Surrogate-model predictions

Q: What does ML-r2SCAN+rVV10 give for Pnma PtGe(011) on R-3m Sb2Te3(0001) (remark: this method failed a lab check: work of separation)?
A: The work of separation is 0.45 J/m².

Q: What does ML-r2SCAN+rVV10 give for Pm-3m PrHg(111) on P63/mmc Ti2AlC(0001)?
A: The work of separation is 2.71 J/m².

Task: estimate the ML-r2SCAN+rVV10 result for potassium (110) deposited on rutile-structured silica (100) (remark: this method failed a lab check: a work of adhesion's change between two substrates).
Answer: work of separation 0.78 J/m²

Task: estimate the ML-r2SCAN+rVV10 result for a molybdenum phosphide (0001)/lanthanum oxyfluoride (100) stack (remark: this method failed a lab check: work of separation).
Answer: work of separation 1.37 J/m²

Task: estimate the ML-r2SCAN+rVV10 result for an AlTi4N3 (0001)/nickel germanide (011) stack.
Answer: work of separation 3.74 J/m²

Task: estimate the ML-r2SCAN+rVV10 result for Pm-3m YbHg(110) on Ia-3 Y2O3(110) (remark: this method failed a lab check: work of separation).
Answer: work of separation 1.83 J/m²

Task: estimate the ML-r2SCAN+rVV10 result for a Ti4O5 (101)/strontium zinc oxide (001) stack (remark: this method failed a lab check: work of separation).
Answer: work of separation 2.51 J/m²

Q: What does ML-r2SCAN+rVV10 give for Im-3m Na(100) on Pm-3m TiRu(110)?
A: The work of separation is 1.33 J/m².

Task: estimate the ML-r2SCAN+rVV10 result for a zirconium disilicide (021)/titanium digermanide (010) stack.
Answer: work of separation 2.14 J/m²

Q: What does ML-r2SCAN+rVV10 give for a SrBi2O4 (100)/copper indium diselenide (101) stack?
A: The work of separation is 0.33 J/m².

Task: estimate the ML-r2SCAN+rVV10 result for a LaCu2 (0001)/copper dialuminide (110) stack.
Answer: work of separation 2.72 J/m²

Task: estimate the ML-r2SCAN+rVV10 result for a gold (111)/potassium arsenide (10-10) stack (remark: this method failed a lab check: work of separation).
Answer: work of separation 0.76 J/m²

Q: What does ML-r2SCAN+rVV10 give for Fm-3m Ag(110) on Pm-3m YPt3(111)?
A: The work of separation is 2.38 J/m².

Task: estimate the ML-r2SCAN+rVV10 result for magnesium (0001) deposited on tetragonal zirconia-structured hafnium oxide (001) (remark: this method failed a lab check: a work of adhesion's change between two substrates).
Answer: work of separation 0.88 J/m²

Q: What does ML-r2SCAN+rVV10 give for an osmium (10-11)/cesium dichloroiodide (10-11) stack (remark: this method failed a lab check: work of separation)?
A: The work of separation is 1.8 J/m².

Task: estimate the ML-r2SCAN+rVV10 result for a tantalum hemicarbide (0001)/Ag2BaSnS4 (010) stack (remark: this method failed a lab check: work of separation).
Answer: work of separation 2.67 J/m²